Machine-learning estimates, not calculations

zircon-type hafnium(IV) silicate, nearest-neighbor C_Si–Y_Hf pair | ML-HSE06 hybrid DFT (remark: shallow levels aren't counted) | (-/0) acceptor level above the valence band 1.39 eV
monoclinic ZrO2 (P21/c), Sn on Zr's site next to interstitial K | ML-estimated HSE06 hybrid DFT (remark: shallow levels aren't counted) | (-/+) transition level above the valence band 3.96 eV
monoclinic hafnium(IV) oxide (P2₁/c), nearest-neighbor N_O–Coᵢ pair | ML-HSE06 hybrid DFT (remark: shallow levels aren't counted) | (5+/6+) transition level above the valence band 0.77 eV
rutile tin(IV) oxide (P4₂/mnm), nearest-neighbor Al_Sn–S_O pair | estimated HSE06 hybrid DFT (remark: shallow levels aren't counted) | (-/+) transition level above the valence band 1.91 eV
hexagonal lanthanum sesquioxide (P3̄m1), nearest-neighbor Mn_La–Naᵢ pair | ML-predicted HSE06 hybrid DFT (remark: shallow levels aren't counted) | (2+/3+) triple donor level above the valence band 0.63 eV
3C-carborundum, nearest-neighbor B_C–Niᵢ pair | ML-predicted HSE06 hybrid DFT (remark: shallow levels aren't counted) | (0/+) donor level above the valence band 0.97 eV
zinc-blende SiGe (F-43m), Sn on Si's site next to interstitial Fe, an ordered alloy | surrogate HSE06 hybrid DFT (remark: shallow levels aren't counted) | (0/+) donor level above the valence band 0.52 eV
InGaZnO4 (P2/m), K on Ga's site next to Nb on In's site, an ordered alloy | surrogate HSE06 hybrid DFT (remark: shallow levels aren't counted) | (0/+) donor level above the valence band 0.77 eV
Si (elemental silicon), aluminum substitutional next to the vanadium interstitial | ML-HSE06 hybrid DFT (remark: shallow levels aren't counted) | (+/2+) double donor level above the valence band 0.02 eV
α-aluminum(III) oxide (R3̄c), nearest-neighbor Nb_Al–Zr_Al pair | surrogate HSE06 hybrid DFT (remark: shallow levels aren't counted) | (-/0) acceptor level above the valence band 6.66 eV
Ge (germanium), nearest-neighbor Ag_Ge–S_Ge pair | ML-estimated HSE06 hybrid DFT (remark: shallow levels aren't counted) | (0/+) donor level above the valence band 0.15 eV
beta-Ga2O3 (C2/m), Cd on Ga's site next to Ti on Ga's site | ML-HSE06 hybrid DFT (remark: shallow levels aren't counted) | (-/0) acceptor level above the valence band 4.08 eV